{"formula": "Cs3LaP2O8", "sg": "P-3m1", "xc": "ML-r²SCAN + SOC", "valence spin splitting coefficient α [eV Å]": 0.000}
{"formula": "S18H15NO3", "sg": "P-1", "xc": "ML-r²SCAN + SOC", "valence spin splitting coefficient α [eV Å]": 0.000}
{"formula": "Si10H8BrN3O2", "sg": "P-1", "xc": "ML-r²SCAN + SOC", "valence spin splitting coefficient α [eV Å]": 0.000}
{"formula": "KMgHF2", "sg": "P4/mmm", "xc": "ML-r²SCAN + SOC", "valence spin splitting coefficient α [eV Å]": 0.000}
{"formula": "SrH2Cl4", "sg": "Fddd", "xc": "ML-r²SCAN + SOC", "valence spin splitting coefficient α [eV Å]": 0.000}
{"formula": "C18H20Bi6O6", "sg": "P-1", "xc": "ML-r²SCAN + SOC", "valence spin splitting coefficient α [eV Å]": 0.000}
{"formula": "CaRb2CsCl5", "sg": "I4/mcm", "xc": "ML-r²SCAN + SOC", "valence spin splitting coefficient α [eV Å]": 0.000}
{"formula": "ErGdH2Se2O2", "sg": "Pc", "xc": "ML-r²SCAN + SOC", "valence spin splitting coefficient α [eV Å]": 0.116}
{"formula": "Ca5Sr2GeSe6S2", "sg": "P1", "xc": "ML-r²SCAN + SOC", "valence spin splitting coefficient α [eV Å]": 0.126}
{"formula": "ordered Ba0.5Ca0.5Se", "sg": "P6_3/mmc", "xc": "ML-r²SCAN + SOC", "valence spin splitting coefficient α [eV Å]": 0.000}
{"formula": "SnTi2O5", "sg": "Cmcm", "xc": "ML-r²SCAN + SOC", "valence spin splitting coefficient α [eV Å]": 0.000}
{"formula": "Zn4FrP3", "sg": "P4/mmm", "xc": "ML-r²SCAN + SOC", "valence spin splitting coefficient α [eV Å]": 0.000}